Compound & Space group & Method & Estimated bandgap [eV] \\
\hline
BaGa$_{2}$(P$_{2}$O$_{7}$)$_{2}$ & No. 2 & ML-r²SCAN & 5.75 \\